Learned estimates of DFT results for materials that may not exist

crystal, space group, case, theory, remark, result
Ni2Si on AlAs(110), -, -, ML-r2SCAN, -, energy per unit interface area 1.5 J m⁻²
BaSrZnTeO₆, P4/nmm, -, ML-r2SCAN+rVV10, -, CBM effective mass 0.3 m₀
CaYCu14, Fm-3m, -, ML-r2SCAN, -, bulk modulus B0 118 GPa
Sr₂IrO₅, R3, -, ML-r2SCAN, -, CBM effective mass 7 m₀
hexagonal AlB₂(10-12) deposited on monoclinic As₂Te₃(001), -, -, ML-r2SCAN+rVV10 with HSE06 band edges, this method failed a lab check, n-type barrier height 0.2 eV
Zr₆FeAl₂/CdS(000-1) stack, -, -, ML-r2SCAN, -, energy per unit interface area -1.3 J m⁻²
Na₄Ni₅O₁₀, P-1, (001) surface, ML-r2SCAN+U+rVV10, -, valence band maximum below the vacuum level 2.5 eV
Zn₂Si₃Ag₆HgS₁₂, I-4, -, ML-r2SCAN, -, mh* 1.8 m₀